# Surrogate-model predictions for real and hypothetical materials (not calculations)

[ML-r²SCAN] triclinic B1 Be2 N4 P1 [P-1]: ε_elec from r2SCAN = 4.34
[ML-r2SCAN+rVV10 with HSE06 band edges] Cr(110) contact to ML PtS2 (remark: this method failed a lab check): n-type Schottky barrier = 1.42 eV